Approximate values from a learned model (not simulated directly):

ML-r2SCAN gives tetragonal Be₂RaN₂ (I4/mcm, no. 140) (at 300 K) a median relaxation time τ of the heat carriers of 3.31 ps.
ML-r2SCAN gives Zn3Ge2O7 (Cmc21) (at 300 K) a median relaxation time τ of the heat carriers of 13.6 ps.
ML-r2SCAN predicts that rhombohedral ScNaS₂ (R3̄m, no. 166) (at 300 K) has a median relaxation time τ of the heat carriers of 4.4 ps.
ML-r2SCAN gives rhombohedral Cr₃Al₂CuS₈ (R3m, no. 160) (at 300 K) a median relaxation time τ of the heat carriers of 46 ps.
ML-r2SCAN+rVV10 predicts that trigonal NaKRbSb (P3̄m1, no. 164) (at 300 K) has a median relaxation time τ of the heat carriers of 7.5 ps.
ML-r2SCAN gives monoclinic LiCuS₄ (P2/c, no. 13) (at 300 K) a median relaxation time τ of the heat carriers of 8.1 ps.
ML-r2SCAN+rVV10 gives monoclinic Rb₃BAs₂ (C2/c, no. 15) (at 300 K) a median relaxation time τ of the heat carriers of 6.2 ps.
ML-r2SCAN gives Zn2ZrF8 (C2/m) (at 300 K) a median relaxation time τ of the heat carriers of 3.10 ps.
ML-r2SCAN predicts that C24H28N2 (P-1) (at 300 K) has a median relaxation time τ of the heat carriers of 4.3 ps.
ML-r2SCAN predicts that triclinic Nb₂Cu₃O₈ (P1̄, no. 2) (at 300 K) has a median relaxation time τ of the heat carriers of 8.1 ps.
ML-r2SCAN+U gives orthorhombic Sc₂CuO₄ (Imma, no. 74) (at 300 K) a median relaxation time τ of the heat carriers of 13.1 ps.
ML-r2SCAN predicts that orthorhombic HgCaSrP₂ (Cmc2₁, no. 36) (at 300 K) has a median relaxation time τ of the heat carriers of 13.2 ps.
ML-r2SCAN+U gives tetragonal HfCrBa₂O₆ (I4/mmm, no. 139) (at 300 K) a median relaxation time τ of the heat carriers of 8.6 ps.
ML-r2SCAN+rVV10 predicts that triclinic Sc₂Mn₂S₅ (P1, no. 1) (at 300 K) has a median relaxation time τ of the heat carriers of 8.1 ps.
ML-r2SCAN+rVV10 gives monoclinic ScGe₃N₅ (P2₁/m, no. 11) (at 300 K) a median relaxation time τ of the heat carriers of 21.5 ps.
ML-r2SCAN+rVV10 gives orthorhombic ZnYRbSe₃ (Cmcm, no. 63) (at 300 K) a median relaxation time τ of the heat carriers of 7.8 ps.